Estimated by a model fitted to DFT

Hf0.5Zr0.5O2 in hafnia's polar orthorhombic form, with Hf and Zr in alternate (001) planes, interstitial H and the C-on-Zr substitution side by side by surrogate HSE06 => energy lowering upon pairing, C_Zr(+1) + H_i(+1) → C_Zr–H_i(+2) 1.03 eV
alpha-quartz SiO2, interstitial Fe next to interstitial O by ML-predicted HSE06 => fixed-charge binding energy (q = +1) 1.79 eV
ferroelectric orthorhombic HfO2, In_Hf substitution next to a Hf vacancy by ML-HSE06 => fixed-charge binding energy for In_Hf(-1) + v_Hf(-4) → In_Hf–v_Hf(-5) -0.46 eV
wurtzite ZnO, Li_i interstitial beside interstitial H by ML-predicted HSE06 => energy gain upon H_i(+1) + Li_i(+1) + 2 e⁻ → H_i–Li_i(0) -0.32 eV
beta-Ga2O3, vacancy left by a missing Ga atom and the Ga vacancy side by side by surrogate HSE06 => fixed-charge binding energy for v_Ga(-1) + v_Ga(+1) → v_Ga–v_Ga(0) 1.35 eV
crystalline InGaZnO4, with Ga and Zn ordered in rows, Mn_In-Na_Ga complex by ML-estimated HSE06 => energy gain upon Mn_In(+1) + Na_Ga(-1) → Mn_In–Na_Ga(0) 0.92 eV
cubic In2O3, Te occupying one O site directly beside F at a site normally held by O by ML-predicted HSE06 => binding energy for E_F pinned at the host's own trapped hole's level -1.37 eV
α-GaN, one O atom in place of a host N atom directly beside an extra Be atom between lattice sites by ML-estimated HSE06 => binding energy when E_F lies at the conduction band's bottom 0.04 eV
elemental silicon, defect pair of a C interstitial defect and a vanadium interstitial defect by ML-estimated HSE06 hybrid DFT => complex binding energy for (C_i–vanadium_i)^- from C_i^- + vanadium_i^0 (isolated defects minus complex) 2.24 eV
bromellite (BeO), Sc in place of one Be atom beside N on the O site by ML-estimated HSE06 => complex binding energy, N_O(-1) + Sc_Be(-1) → N_O–Sc_Be(-2) -0.27 eV
bixbyite Y2O3, Zn_Y-H_i pair by ML-predicted HSE06 => neutral binding energy 5.02 eV
zinc-blende GaAs, Nb on Ga's site next to interstitial O by ML-predicted HSE06 => complex binding energy for total charge 0 0.34 eV
rhombohedral LaAlO3 [R-3c], Be_La substitution next to Mo replacing an Al atom by ML-estimated HSE06 => energy released by the reaction Be_La(0) + Mo_Al(+3) → Be_La–Mo_Al(+3) 0.65 eV
θ-Al2O3, Ca on Al's site next to a vacancy of Al by surrogate HSE06 => binding energy evaluated at the conduction band's bottom -0.94 eV
cubic CdTe, single In atom replacing Cd with Li on the Cd sublattice as its nearest neighbour by ML-estimated HSE06 => neutral binding energy 1.83 eV
4H-SiC, F on C's site next to Te on C's site by ML-estimated HSE06 => complex binding energy for total charge +1 1.63 eV
h-BN, As on B's site next to interstitial Li by estimated HSE06 => binding energy associated with As_B(+2) + Li_i(+1) → As_B–Li_i(+3) -1.69 eV
molybdenite (MoS2) [P63/mmc], Be atom at an interstitial site beside Be replacing a Mo atom by ML-predicted HSE06 => pair binding energy at total charge -1 2.86 eV
wurtzite AlN, O on N's site next to Y on Al's site by surrogate HSE06 => neutral binding energy 0.92 eV